Machine-learning estimates, not calculations

estimated hybrid DFT (HSE06) run on tetragonal rutile SnO2, Ag(Sn)–F(i) pair finished: binding energy (positive if they attract) (Ag_Sn(+1) + F_i(0) → Ag_Sn–F_i(+1)) = 0.63 eV
surrogate hybrid DFT (HSE06) run on 4H-SiC (space group P63mc), B(C)–Co(i) pair (remark: shallow levels aren't counted) finished: transition level above valence band (+1/0) = 1.39 eV